Machine-learning estimates, not calculations

monoclinic HfO2 [P2_1/c, #14], Hf(O)–Na(i) center by ML-DFT-HSE06 (remark: shallow levels aren't counted) => (+/0) thermodynamic transition level above the valence band edge 4.53 eV
3C-SiC [F-43m, #216], Be(Si)–Sb(C) center by surrogate DFT-HSE06 (remark: shallow levels aren't counted) => (2+/+) thermodynamic transition level above the valence band edge 0 eV